monoclinic B15Fe2Ho6ReTa (space group Pm), (001) surface plane by ML-r²SCAN -> E_vac − EF 3.16 eV
Sc5MnIr6 (space group Cmmm) by ML-r²SCAN -> shear modulus 84 GPa
amorphous LuGeSe (atomic ratio Lu:Ge:Se = 67:22:11) by ML-r2SCAN+rVV10 (remark: a learned potential made the glass) -> energy of formation -0.79 eV per atom
Zn3BeSe4 (space group I-42m), Hf on Be's site, in the growth that favours it most by ML-r2SCAN with HSE06 band edges (remark: further charges may be stable) -> formation energy with the Fermi level at midgap 1.76 eV
La3Y7Sc5SiIr6 (space group P-3m1), (11-20) surface by ML-RPBE -> Ead of H using RPBE -0.83 eV
amorphous InGaP (atomic ratio In:Ga:P = 51:16:33) by ML-r2SCAN+rVV10 (remark: a learned potential made the glass) -> mass density ρm 5.87 g/cm^3
orthorhombic Er3Fe2O12Sc3 (space group Pnnm) by ML-r2SCAN+U+rVV10 -> B0 178 GPa
In0.25Al0.4375Ga0.3125N/AlxGa1−xN (x = 0.5625) heterostructure on a (10−10) GaN substrate by ML-HSE06+SOC (remark: this method failed a lab check) -> ΔEv (In0.25Al0.4375Ga0.3125N relative to Al0.5625Ga0.4375N) 0.25 eV